Estimates, from a fitted model

Columns: ML-estimated hardness [GPa]; ML-estimated average volume per atom [Å³]
Ba2Si0.24H5.76Pt 2.5 14.77
Mg0.7Hg0.3F2 3.0 12.13
PbSi 2.6 28.3
Nd0.85Yb0.15Al1.13Ge0.88 4.3 21.6
Re0.1Ta0.9 4.2 17.74
GaSnW (Cmcm) 5.3 18.15
YB2Pt2N (I4/mmm, #139) 11 12.63
Mn2.15Ir4.99Rh0.01B2 6.5 12.33
Zr0.92Ta0.08B2 21 10.14
Nd0.9Y0.1GeMg 4.2 23.7
Hf5H4C6O5 11 10.45
Sn3Cu 2.0 22.9
PrScTeF4 4.2 17.49
Cs2NiO2 1.9 26.6
BaYCuSe3 2.3 25.6
Nd5Ni2B6 9 16.17
SrAs 2.8 30.7
CrMnNi 3.6 12.48
PtMo2 7.2 15.32
NiInSe 3.5 18.35
Cl4O11Rb2 0.9 17.06
NaO15 1.3 14.06
In8Te9 1.1 30.7
Tl2Sn(SbS3)2 0.48 26.3
Ni0.09SiTa0.91 15 14.96
HgP 2.1 22.2
CaTaV 3.0 21.6
Ho2Zn2O5 7.6 12.99
Sc0.88Yb0.12BO3 (R-3c, #167) 7.9 10.41
SrCaHfGe7O18 8 12.99
PCu5 3.6 12.23
SmHfZrNbVC5 21 12.59